# Approximate values from a learned model for possibly hypothetical materials

Calculations on the (150) face of Sc3InSe6 (#21) with ML-r2SCAN+rVV10 yield a surface formation energy of 0.6 J m⁻².

With ML-r2SCAN+rVV10, we obtain for bilayer CsCTeO3F3 (remark: this method failed a lab check) an ideal work of separation of 0.23 J m⁻².

Calculations on the (10-10) surface of Ti3Si (P63/mmc) with ML-RPBE yield a N adsorption energy (RPBE) of -2.7 eV.

With ML-r2SCAN meta-GGA, we obtain for the (001) face of Ca2BiF (#129) a surface formation energy of 0.4 J m⁻².

Calculations on CaMoF6 (#12) (temp. 300 K) with ML-r2SCAN+U yield a phonon thermal conductivity of the isotopically pure crystal of 1.6 W/mK.

With ML-r2SCAN meta-GGA, we obtain for Bi8BeIr7O32 (#1) a predicted E_g of 0.0 eV.

Calculations on ordered Li6Mo0.5W0.5N4 (#137) with ML-r2SCAN meta-GGA yield an electron band mass of 1.9 mₑ.

Calculations on the (001) face of Bi(CO3)F (#38) with an ML model of the study of adsorption in HSE06+D4 (starting from r2SCAN's structures) yield an energy change on sulfur adsorption using the HSE06 hybrid functional with Grimme's D4 dispersion of 1.4 eV.

With ML-r2SCAN meta-GGA, we obtain for Pd2AlP (#14) a predicted E_g of 0.0 eV.

Calculations on the (201) face of Sr3AlN3 (#64) (from the bulk band edges) with ML-r2SCAN+rVV10 yield an ionisation energy of 2.2 eV.

Calculations on K(110)/Sc2Si2O7(110) (thortveitite type) with ML-r2SCAN+rVV10 with HSE06 band edges yield a Schottky barrier Φ_n of 0.8 eV.

With ML-DFT (PBEsol), we obtain for ScInCl6 (#146) a bulk modulus B_0 of 13 GPa.